Estimates, from a fitted model

Columns: ML-estimated band gap energy [electronvolts]; ML-estimated heat of formation [eV atom⁻¹]; ML-estimated low-frequency dielectric constant; ML-estimated bulk modulus [GPa]; ML-estimated θ_D [K]
CsSb(MoO4)2: 3.07 -1.9 17 28.3 214
KSnAs0.9Sb0.1S5: 2.19 -0.60 12 18.9 206
Cs2CaO2: 3.84 -2.0 14 35.5 199
K2GeTe3: 1.15 -0.73 9 14.1 140
Tl3SbO3: 2.12 -1.0 18 23.9 136
Ba0.07Sr1.93ZnWO6: 3.65 -2.7 24 142 366
LiGaCuO3: 2.08 -1.8 12 110 481
TeCuS0.6O2.4 (P21/c, No. 14): 2.39 -0.9 10 43.9 263
BiI0.82Br0.18: 0.20 -0.35 27 19.3 104
H4Pb3Al4Br4O4: 3.50 -1.5 12 27.9 181
LiMgP0.84V0.16O4: 4.04 -2.8 7.5 94 678
V0.96Si0.04F3: 2.74 -3.3 5.7 25.2 377
Ag0.95Cu0.05SbSe2: 0.88 -0.21 65 42.5 179
La2NiSeS3: 1.19 -1.9 22 67 270
KSr2Ta3O10: 3.79 -3.2 43 105 398
Ba3Ni2(ClO2)2: 2.24 -2.4 11 60 260
Cs2KInCl6: 4.83 -2.0 6.8 18.3 172
NaTaN2: 2.14 -1.1 53 138 461
Cu3NbS3.7Se0.3: 2.51 -0.70 6.3 44.1 289
ErCrGa4S9: 1.97 -1.1 12 55 299
H2HgGeS4: 2.77 -0.33 12 28.9 210
Sr2EuSb2: 0.99 -1.3 16 34.0 197
ZnGa2FeCu3S8: 1.40 -0.69 11 78 326
LiPrGeTe4: 0.72 -0.9 16 28.2 167
GdS2: 1.95 -2.0 18 86 306
ZnSiAs14: 1.09 -0.07 17 45.4 260
Cs3AlAs1.9P0.1: 1.32 -0.66 11 15.7 124
Al0.5B0.5KO12Si5: 7.55 -3.1 5.3 80 582
Sr2ScIrO6: 0.76 -2.7 19 172 442
GaAs0.31Sb0.69: 0.69 -0.27 15 62 290
LaLuS3: 2.27 -2.4 21 77 274
In6Ag6Ge5TeSe19: 1.50 -0.41 11 36.2 183